Machine-learning estimates, not calculations

[ML-predicted HSE06] 4H-SiC (No. 186), Au–As complex (AuC–AsSi): binding energy E_b (As_{Si}⁺ + Au_{C}⁰ ⇌ (As_{Si}-Au_{C})⁺, energy released on pairing) = 0.78 eV
[estimated HSE06] hexagonal BN, Mn–H complex (Mn_{i}–H_{i}): binding energy E_b (H_{i}⁻ + Mn_{i}⁺ ⇌ (H_{i}-Mn_{i})⁰, energy released on pairing) = 2.46 eV
[surrogate HSE06] zincite (ZnO), Fe–Se complex (Fe_{i}–Se_{O}): binding energy E_b (Se_{O}⁰ + Fe_{i}²⁺ ⇌ (Se_{O}-Fe_{i})²⁺, energy released on pairing) = 0.22 eV
[ML-estimated HSE06] alpha-Al2O3 (R-3c), In on Al's site next to Zr on Al's site: binding energy E_b (In_{Al}⁰ + Zr_{Al}⁺ ⇌ (In_{Al}-Zr_{Al})⁺, energy released on pairing) = 0.09 eV
[surrogate HSE06] beta-Si3N4, vacancy–Sb complex (VN–SbSi): binding energy E_b (Sb_{Si}⁺ + V_{N}⁺ ⇌ (Sb_{Si}-V_{N})²⁺, energy released on pairing) = 1.04 eV
[ML-HSE06] alpha-quartz SiO2, S–Li complex (SO–LiSi): binding energy E_b (Li_{Si}³⁻ + S_{O}⁰ ⇌ (Li_{Si}-S_{O})³⁻, energy released on pairing) = 0.96 eV
[ML-estimated HSE06] tetragonal SnO, P–In complex (PSn–InSn): binding energy E_b (neutral defects, energy released on pairing) = 0.95 eV
[ML-estimated HSE06] m-HfO2, Mn–Be complex (Mn_{i}–Be_{Hf}): binding energy E_b (Be_{Hf}²⁻ + Mn_{i}⁴⁺ ⇌ (Be_{Hf}-Mn_{i})²⁺, energy released on pairing) = 4.16 eV
[ML-estimated HSE06] wurtzite AlN (No. 186), Lu–Ga complex (LuAl–GaAl): binding energy E_b (Ga_{Al}⁰ + Lu_{Al}⁰ ⇌ (Ga_{Al}-Lu_{Al})⁰, energy released on pairing) = -0.02 eV
[ML-predicted HSE06] Si-I, Mn–vacancy complex (Mn_{i}–V_{Si}): binding energy E_b (E_F at the CBM, energy released on pairing) = 2.78 eV
[estimated HSE06] cubic Cu2O (No. 224), Mg–Ga complex (MgCu–GaCu): binding energy E_b (E_F at the VBM, energy released on pairing) = -1.68 eV
[surrogate HSE06] beta-Ga2O3, Ga–Cd complex (Ga_{i}–Cd_{Ga}): binding energy E_b (neutral defects, energy released on pairing) = 4.02 eV
[ML-estimated HSE06] monoclinic ZrO2 (No. 14), W–La complex (WZr–LaZr): binding energy E_b (neutral defects, energy released on pairing) = 3.19 eV
[ML-estimated HSE06] zircon (ZrSiO4), C–Y complex (C_{i}–Y_{Zr}): binding energy E_b (neutral defects, energy released on pairing) = 3.91 eV
[ML-predicted HSE06] rutile (TiO2), Ga–Cl complex (GaTi–ClO): binding energy E_b (neutral defects, energy released on pairing) = 3.48 eV
[ML-predicted HSE06] bixbyite In2O3 (No. 206), Cr–Ca complex (Cr_{i}–Ca_{In}): binding energy E_b (Ca_{In}⁰ + Cr_{i}³⁺ ⇌ (Ca_{In}-Cr_{i})³⁺, energy released on pairing) = 1.14 eV
[surrogate HSE06] CuAu-I ordered In0.5Ga0.5As, Y–Mo complex (YIn–MoGa), ordered arrangement of the alloy atoms: binding energy E_b (Mo_{Ga}⁺ + Y_{In}⁰ ⇌ (Mo_{Ga}-Y_{In})⁺, energy released on pairing) = 0.03 eV
[ML-estimated HSE06] diamond (C), O–Bi complex (O_{i}–Bi_{C}): binding energy E_b (E_F at the VBM, energy released on pairing) = 0.85 eV
[estimated HSE06] periclase (MgO), Y–F complex (YMg–FO): binding energy E_b (F_{O}⁺ + Y_{Mg}⁰ ⇌ (F_{O}-Y_{Mg})⁺, energy released on pairing) = 0.19 eV
[estimated HSE06] tungstenite (WS2) (No. 194), N–Ge complex (NS–GeW): binding energy E_b (neutral defects, energy released on pairing) = 0.01 eV
[ML-predicted HSE06] wurtzite GaN (P63mc), interstitial F next to interstitial N: binding energy E_b (F_{i}⁰ + N_{i}⁺ ⇌ (F_{i}-N_{i})⁺, energy released on pairing) = 1.53 eV
[ML-predicted HSE06] monoclinic ordered Hf0.5Zr0.5O2 (No. 7), Se–C complex (SeO–CHf), ordered arrangement of the alloy atoms: binding energy E_b (C_{Hf}⁴⁻ + Se_{O}⁰ ⇌ (C_{Hf}-Se_{O})⁴⁻, energy released on pairing) = 2.01 eV
[ML-estimated HSE06] zinc-blende GaP (No. 216), Sc–K complex (ScGa–KGa): binding energy E_b (E_F at midgap, energy released on pairing) = 0.03 eV
[estimated HSE06] wurtzite BeO (P63mc), Y on Be's site next to a vacancy of O: binding energy E_b (E_F at midgap, energy released on pairing) = 2.16 eV
[ML-estimated HSE06] zinc-blende InP (F-43m), Sr on In's site next to interstitial F: binding energy E_b (E_F at the CBM, energy released on pairing) = 0.14 eV
[ML-HSE06] alpha-quartz GeO2, Si–Na complex (SiO–NaGe): binding energy E_b (Na_{Ge}⁰ + Si_{O}⁴⁺ ⇌ (Na_{Ge}-Si_{O})⁴⁺, energy released on pairing) = 8.78 eV
[ML-HSE06] monoclinic InGaZnO4 (No. 10), Mn–vacancy complex (Mn_{i}–V_{In}), ordered arrangement of the alloy atoms: binding energy E_b (V_{In}⁰ + Mn_{i}²⁺ ⇌ (V_{In}-Mn_{i})²⁺, energy released on pairing) = 4.59 eV